Cd2PtTiSi2O10 [Pc], neutral point defect V_{O}, μ_O at the O-rich limit by ML-r2SCAN -> formation enthalpy 2.46 eV
ZnPd35Zr3N39 [R3], neutral point defect V_{N}, μ_N at the N-rich limit by ML-r2SCAN -> formation enthalpy -0.42 eV
Ni4Mn3VTi8O24 [R3], neutral point defect Vac_{O}, μ_O at the O-rich limit by ML-r2SCAN -> formation enthalpy 5.39 eV
Ca4OS3 [P-43m], neutral point defect V_{Ca}, μ_Ca at the Ca-rich limit by ML-r2SCAN -> formation enthalpy 6.87 eV
Sc12Mo4N15 [P4/mmm], neutral N vacancy, N-rich by ML-r2SCAN -> formation enthalpy 1.29 eV
Ba2AgAs [Fm-3m], neutral Ag vacancy, Ag-rich by ML-r²SCAN+rVV10 -> formation enthalpy -0.02 eV
NiPtF6 [R-3], neutral Ni vacancy, Ni-rich by ML-r²SCAN+U -> formation enthalpy 6.77 eV
ZnTi5N6 [C2/m], neutral N vacancy, N-rich by ML-r2SCAN -> formation enthalpy 2.72 eV
RbBiGeO4 [P2_1/m], neutral point defect V_{O}, μ_O at the O-rich limit by ML-r2SCAN -> formation enthalpy 3.09 eV
Mg2SnHfN4 [Pmn2_1], neutral point defect V_{Hf}, μ_Hf at the Hf-rich limit by ML-r2SCAN -> formation enthalpy 11.39 eV
In7AlAs8 [F-43m], neutral point defect V_{Al}, μ_Al at the Al-rich limit by ML-r²SCAN+rVV10 -> formation enthalpy 4.16 eV
Cs2GeSeS2 [Cmc2_1], neutral point defect V_{Cs}, μ_Cs at the Cs-rich limit by ML-r2SCAN -> formation enthalpy 3.96 eV
LuTi2C [I4/mcm], neutral Lu vacancy, Lu-rich by ML-r2SCAN -> formation enthalpy 3.44 eV
RhSiTe [P-3m1], neutral point defect V_{Si}, μ_Si at the Si-rich limit by ML-r2SCAN -> formation enthalpy 1.82 eV
In3AlSb4 [I-42m], neutral point defect V_{Al}, μ_Al at the Al-rich limit by ML-r²SCAN+rVV10 -> formation enthalpy 2.65 eV
Sr2Ir4Sn3Sb [P-4m2], neutral point defect V_{Ir}, μ_Ir at the Ir-rich limit by ML-r2SCAN -> formation enthalpy 0.38 eV
SrBe4TiO7 [P63mc], neutral O vacancy, O-rich by ML-r²SCAN+rVV10 -> formation enthalpy 6.93 eV
BaPd2Ga3 [P6/mmm], neutral Ba vacancy, Ba-rich by ML-r²SCAN+rVV10 -> formation enthalpy 2.78 eV
Li4SnTe5 [I4/m], neutral point defect V_{Li}, μ_Li at the Li-rich limit by ML-r²SCAN+rVV10 -> formation enthalpy 2.31 eV
Li3CdAsSe [R-3m], neutral Se vacancy, Se-rich by ML-r²SCAN+rVV10 -> formation enthalpy 4.83 eV
ErHfO2 [R-3m], neutral point defect V_{O}, μ_O at the O-rich limit by ML-r2SCAN -> formation enthalpy 6.20 eV
Zr2TaFe [P4mm], neutral Zr vacancy, Zr-rich by ML-PBEsol -> formation enthalpy 2.65 eV
TlTaSi3O9 [P-6c2], neutral point defect V_{O}, μ_O at the O-rich limit by ML-r2SCAN -> formation enthalpy 5.79 eV
RuY [P6_3/mmc], neutral point defect V_{Ru}, μ_Ru at the Ru-rich limit by ML-r²SCAN+rVV10 -> formation enthalpy 0.99 eV